Machine-learning estimates, not calculations

crystal, symmetry, system, theory, migration barrier [eV]
SiC, P63mc, "migration of interstitial Ti, 4H, charge 0", surrogate r2SCAN, 2.64